Estimated by a model fitted to DFT

estimated HSE06 run on C (space group Fd-3m), Sc on C's site next to interstitial Fe (remark: shallow levels aren't counted) finished: ε(+/0) − E_v = 2.32 eV
ML-estimated HSE06 run on 4H-SiC, Si-site P complexed with a Si vacancy defect (P_Si–Vac_Si) (remark: shallow levels aren't counted) finished: ε(+/0) − E_v = 0.66 eV
ML-predicted HSE06 run on cubic GaP, H in an interstitial position complexed with O in an interstitial position (H_i–O_i) finished: binding energy E_b (neutral pair from neutral constituents, positive means attraction) = 0.37 eV
ML-predicted HSE06 run on alpha-Al2O3 (space group R-3c), Al-site Sn complexed with Al-site Ti (Sn_Al–Ti_Al) finished: binding energy E_b (Sn_Al^- + Ti_Al^0 → (Sn_Al–Ti_Al)^-, positive means attraction) = 0.5 eV
ML-HSE06 run on monoclinic ZrO2 (space group P21/c), O-site As complexed with Zr-site Ba (As_O–Ba_Zr) finished: binding energy E_b (As_O^+ + Ba_Zr^2- → (As_O–Ba_Zr)^-, positive means attraction) = 1.38 eV
ML-estimated HSE06 run on cuprite Cu2O, Cu-site Ga complexed with Cu-site Sb (Ga_Cu–Sb_Cu) (remark: shallow levels aren't counted) finished: ε(2+/+) − E_v = 0.95 eV
estimated HSE06 run on hexagonal La2O3 (space group P-3m1), O-site C complexed with La-site Nb (C_O–Nb_La) finished: binding energy E_b (C_O^2+ + Nb_La^2+ → (C_O–Nb_La)^4+, positive means attraction) = 1.13 eV
ML-r²SCAN run on wurtzite BeO, interstitial N diffusion, charge state +3 finished: migration barrier = 1.94 eV
ML-estimated r²SCAN run on zinc-blende ZnSe, interstitial La diffusion, charge state +3 finished: migration barrier = 1.33 eV
surrogate HSE06 run on c-boron nitride, defect pair of zinc on the boron site and silicon on the boron site finished: binding energy E_b (Si_B^+ + Zn_B^- → (Si_B–Zn_B)^0, positive means attraction) = 0.71 eV
ML-r²SCAN run on diamond-cubic Si, migration of the Pd_Si–Vac_Si pair, charge state -2 finished: migration barrier = 1.45 eV
ML-predicted HSE06 run on MgO (space group Fm-3m), Lu on Mg's site next to Sr on Mg's site finished: binding energy E_b (E_F = E_v + E_g/2, positive means attraction) = -0.03 eV
ML-estimated HSE06 run on monoclinic HfO2 (space group P21/c), Hf-site Ba complexed with Be in an interstitial position (Ba_Hf–Be_i) finished: binding energy E_b (Ba_Hf^2- + Be_i^0 → (Ba_Hf–Be_i)^2-, positive means attraction) = 0.5 eV
ML-HSE06 run on molybdenite (MoS2) (space group P63/mmc), S-site O complexed with Cr in an interstitial position (O_S–Cr_i) (remark: shallow levels aren't counted) finished: ε(+/0) − E_v = 1.28 eV
estimated HSE06 run on beta-Si3N4, Si-site Al complexed with Si-site Re (Al_Si–Re_Si) finished: binding energy E_b (Al_Si^- + Re_Si^+ → (Al_Si–Re_Si)^0, positive means attraction) = 0.64 eV
ML-estimated HSE06 run on sinoite (Si2N2O), Li in an interstitial position complexed with Ni in an interstitial position (Li_i–Ni_i) finished: binding energy E_b (neutral pair from neutral constituents, positive means attraction) = 1.06 eV
estimated r²SCAN run on HfSiO4 (space group I41/amd), I migration by the vacancy mechanism, zircon-type, on O's site, paired with a vacancy of O, charge +3 finished: migration barrier = 3.38 eV
ML-estimated HSE06 run on cubic Y2O3, Y-site Mo complexed with H in an interstitial position (Mo_Y–H_i) (remark: shallow levels aren't counted) finished: E_c − ε(0/−) = 1.25 eV
ML-predicted HSE06 run on alpha-SnO (space group P4/nmm), O-site N complexed with Cr in an interstitial position (N_O–Cr_i) (remark: shallow levels aren't counted) finished: ε(2+/+) − E_v = 0.41 eV
ML-HSE06 run on rutile GeO2 (space group P42/mnm), Ge-site Ca complexed with Ge-site W (Ca_Ge–W_Ge) (remark: shallow levels aren't counted) finished: ε(2+/+) − E_v = 0.22 eV
ML-estimated HSE06 run on zinc-blende ZnTe, Zn-site Zr complexed with H in an interstitial position (Zr_Zn–H_i) (remark: shallow levels aren't counted) finished: E_c − ε(3+/+) = 1.95 eV
ML-HSE06 run on tetragonal TiSrO3 (space group I4/mcm), Sr-site Mo complexed with Ti-site Sn (Mo_Sr–Sn_Ti) (remark: shallow levels aren't counted) finished: ε(2+/+) − E_v = 2.49 eV
estimated HSE06 run on 2H-WSe2 (space group P63/mmc), W-site Ni complexed with W-site Ti (Ni_W–Ti_W) finished: binding energy E_b (Ni_W^0 + Ti_W^0 → (Ni_W–Ti_W)^0, positive means attraction) = 0.13 eV
ML-predicted HSE06 run on rutile SnO2 (space group P42/mnm), Sn-site C complexed with Cr in an interstitial position (C_Sn–Cr_i) finished: binding energy E_b (C_Sn^0 + Cr_i^2+ → (C_Sn–Cr_i)^2+, positive means attraction) = 1.98 eV